Machine-learning estimates, not calculations

TiN (100) on an Ac (100) substrate was studied in ML-estimated r2SCAN+rVV10, where its ideal work of separation equals 1.5 J m-2. Within ML-estimated r2SCAN+rVV10, ZrMo2 (110) on a CaTiO3 (100) substrate (remark: this method failed a lab check: work of separation) is found to have an ideal work of separation of 2.9 J m-2. Within ML-estimated r2SCAN+rVV10, Fm-3m Pt(111) on R-3c NdAlO3(0001) (remark: this method failed a lab check: work of separation) is found to have an ideal work of separation of 1.1 J m-2. Within ML-estimated r2SCAN+rVV10, Rb2Se (111) on a B6O (01-12) substrate is found to have an ideal work of separation of 0.8 J m-2. Im-3m Li(110) on Pm-3m TmMg(110) was studied in ML-estimated r2SCAN+rVV10, where its ideal work of separation equals 1.4 J m-2. Within ML-estimated r2SCAN+rVV10, HfB2 (10-11) on a CoO (100) substrate (remark: this method failed a lab check: work of separation) is found to have an ideal work of separation of 1.8 J m-2. Cmcm ZrGe2(010) on Fm-3m PtIn2(110) was studied in ML-estimated r2SCAN+rVV10, where its ideal work of separation equals 2.1 J m-2. Pt2Si (112) on a Na2Se (111) substrate was studied in ML-estimated r2SCAN+rVV10 (remark: this method failed a lab check: work of separation), where its ideal work of separation equals 0.7 J m-2. Within ML-estimated r2SCAN+rVV10, CrSb (10-10) on a Cs2O (10-14) substrate (remark: this method failed a lab check: work of separation) is found to have an ideal work of separation of 0.8 J m-2. MnPt (110) on a TiRe (110) substrate was studied in ML-estimated r2SCAN+rVV10, where its ideal work of separation equals 4.5 J m-2. Within ML-estimated r2SCAN+rVV10, P21/m TaSe3(001) on P-6m2 WC(10-10) is found to have an ideal work of separation of 1 J m-2. TaS3 (10-1) on a TiS3 (001) substrate was studied in ML-estimated r2SCAN+rVV10 (remark: this method failed a lab check: work of separation), where its ideal work of separation equals 0.3 J m-2. Within ML-estimated r2SCAN+rVV10, BaMoO4 (001) on an InVO4 (011) substrate is found to have an ideal work of separation of 1 J m-2. Within ML-estimated r2SCAN+rVV10, I-42d CuGaS2(110) on P-1 In4Sn3O12(001) is found to have an ideal work of separation of 1 J m-2. Y3TaO7 (110) on an YI3 (0001) substrate was studied in ML-estimated r2SCAN+rVV10, where its ideal work of separation equals 0.3 J m-2. Within ML-estimated r2SCAN+rVV10, the interface between Cd (0001) and polar orthorhombic hafnia-structured ZrO2 (110) (remark: this method failed a lab check: a work of adhesion's change between two substrates) is found to have an ideal work of separation of 0.7 J m-2. Pd (110) on a Ni2Ge (100) substrate was studied in ML-estimated r2SCAN+rVV10, where its ideal work of separation equals 4 J m-2. Ni3Sn4 (100) on a Cu6Sn5 (110) substrate was studied in ML-estimated r2SCAN+rVV10, where its ideal work of separation equals 2.5 J m-2. I4/mcm CoSn2(100) on Pm-3m VRh3(110) was studied in ML-estimated r2SCAN+rVV10, where its ideal work of separation equals 4.3 J m-2. NiMnSb (110) on a Ni3Si (110) substrate was studied in ML-estimated r2SCAN+rVV10, where its ideal work of separation equals 3.7 J m-2. the interface between Rh (111) and rutile-structured TiO2 (100) was studied in ML-estimated r2SCAN+rVV10 (remark: this method failed a lab check: a work of adhesion's change between two substrates), where its ideal work of separation equals 1.1 J m-2. Ni3P (110) on an InGaSb2 (001) [zincblende (100)] substrate was studied in ML-estimated r2SCAN+rVV10 (remark: this method failed a lab check: work of separation), where its ideal work of separation equals 1.6 J m-2. Pm-3m Ti3InN(100) on P-6m2 NbN(10-10) was studied in ML-estimated r2SCAN+rVV10, where its ideal work of separation equals 4.5 J m-2. Within ML-estimated r2SCAN+rVV10, Bi2Sn2O7 (110) on a PbS (110) substrate is found to have an ideal work of separation of 0.5 J m-2. zinc-blende BN (111)B on a GaSb (111)A substrate was studied in ML-estimated r2SCAN+rVV10, where its ideal work of separation equals 1.6 J m-2. B13C2 (01-15) on an Ir (111) substrate was studied in ML-estimated r2SCAN+rVV10, where its ideal work of separation equals 4.5 J m-2. Within ML-estimated r2SCAN+rVV10, NbPd3 (001) on a LaCuOSe (101) substrate (remark: this method failed a lab check: work of separation) is found to have an ideal work of separation of 2.3 J m-2. YPt3 (111) on a Ta2Si (112) substrate was studied in ML-estimated r2SCAN+rVV10, where its ideal work of separation equals 4.1 J m-2. Within ML-estimated r2SCAN+rVV10, PtIn2 (110) on a LaSb (100) substrate is found to have an ideal work of separation of 1.3 J m-2. ScS (100) on a rhombohedral Al2O3 (11-23) substrate was studied in ML-estimated r2SCAN+rVV10 (remark: this method failed a lab check: work of separation), where its ideal work of separation equals 1.6 J m-2. Within ML-estimated r2SCAN+rVV10, C2 Ni5Ge3(100) on P-6m2 NbN(10-10) is found to have an ideal work of separation of 2.5 J m-2. the interface between Sc (0001) and ZnTiO3 (0001) was studied in ML-estimated r2SCAN+rVV10 (remark: this method failed a lab check: a work of adhesion's change between two substrates), where its ideal work of separation equals 3.6 J m-2.